* VNbRh2 in P4/mmm: ML-r²SCAN formation energy from the elements -0.5 eV/atom
* Be2Mg3S5 (30-1) in C2: ML-r²SCAN ionization potential 6.6 eV
* Sr2Ge2Se5 in P21/c, Se-site I (I_Se), growth conditions most conducive to defect formation: ML-r²SCAN+rVV10 with HSE06 band edges (remark: further charges may be stable) energy of defect formation with the Fermi level at the gap centre 1.0 eV
* Pb (001)/BaO-terminated BaZrO3 (001): ML-r²SCAN+rVV10 with HSE06 band edges n-SBH 2.0 eV
* Ca3GeO in Pnma, O vacancy defect (Vac_O): ML-DD-RSH-CAM (remark: further charges may be stable) E(+1/0) - E_VBM 0.2 eV
* Ga16Mn6Si7 in P-3: ML-r²SCAN (remark: without LO-TO splitting) highest phonon wavenumber at q = 0 (without LO–TO splitting) 386 cm^-1
* MnNiLu2Se6 in P21/c: ML-r²SCAN+U, with HSE06's ε∞ static relative permittivity 24
* MoPd3 in Pm-3m, neutral Mo vacancy, Mo-rich: ML-r²SCAN formation energy 0.3 eV